Surrogate-model predictions

[ML-r²SCAN+rVV10] rhombohedral CsICl2(01-12) deposited on cubic KTaO3(110): work of separation = 0.46 J/m^2
[ML-r²SCAN+rVV10] tetragonal FePd(001) deposited on tetragonal WSi2(001): work of separation = 4.31 J/m^2
[ML-r²SCAN+rVV10] Fm-3m Ca(111) on P63/m Si3N4(0001) (remark: this method failed a lab check: work of separation): work of separation = 3.2 J/m^2
[ML-r²SCAN+rVV10] L12 NbRh3(110) deposited on hexagonal WS2(0001) (remark: this method failed a lab check: work of separation): work of separation = 1.67 J/m^2
[ML-r²SCAN+rVV10] cubic TiRu(100) deposited on rhombohedral RbErO2(10-14) (remark: this method failed a lab check: work of separation): work of separation = 1.65 J/m^2
[ML-r²SCAN+rVV10] orthorhombic PtSi(101) deposited on tetragonal TlInTe2(100) (remark: this method failed a lab check: work of separation): work of separation = 0.85 J/m^2
[ML-r²SCAN+rVV10] C49 ZrSi2(021) deposited on hcp Os(10-11): work of separation = 5.03 J/m^2
[ML-r²SCAN+rVV10] Cr(110) on top of Ga2O3(100) (β-gallia structure) (remark: this method failed a lab check: a work of adhesion's change between two substrates): work of separation = 1.43 J/m^2
[ML-r²SCAN+rVV10] P-3m1 BaMg2P2(10-11) on P63/mmc LaSeF(10-10): work of separation = 0.62 J/m^2
[ML-r²SCAN+rVV10] orthorhombic IrSi(011) deposited on hexagonal Co(0001): work of separation = 3.64 J/m^2
[ML-r²SCAN+rVV10] F-43m BP(110) on P2/c MgWO4(010): work of separation = 0.54 J/m^2
[ML-r²SCAN+rVV10] P3221 SiO2(10-10) on Pnma CaTiO3(001): work of separation = 2.97 J/m^2
[ML-r²SCAN+rVV10] hexagonal Mo2GaC(0001) deposited on orthorhombic YF3(010) (remark: this method failed a lab check: work of separation): work of separation = 0.63 J/m^2
[ML-r²SCAN+rVV10] tetragonal LaOBr(001) deposited on tetragonal Ba3TiS5(001): work of separation = 0.48 J/m^2
[ML-r²SCAN+rVV10] tetragonal BaTiO3(210) deposited on tetragonal CuGaTe2(110): work of separation = 0.82 J/m^2
[ML-r²SCAN+rVV10] fcc Cu(110) deposited on monoclinic ZnSiO3(100) (remark: this method failed a lab check: work of separation): work of separation = 1.62 J/m^2